Surrogate-model predictions for known or invented materials (not calculations)

[ML-r2SCAN+rVV10 shifted to the HSE06 gap] Au22H24Y2O18 (space group P-1, No. 2): static refractive index n(0) = 2.5
[ML-r2SCAN meta-GGA] Ca7Si25Ni2Ru42 (space group P4/m, No. 83): imaginary part of the dielectric constant due to interband transitions at 1.25 eV = 30
[ML-r2SCAN+rVV10 with HSE06 band edges] InAlP2 (space group P-4m2, No. 115), P self-interstitial, under the most favorable growth conditions for the defect (remark: further charges may be stable): E_f(q = +2, E_F = E_VBM) = 2.0 eV
[ML-HSE06 hybrid DFT] Li3AsSe4 (space group I-43m, No. 217), (110) surface, from the bulk band edges: EA = 4.3 eV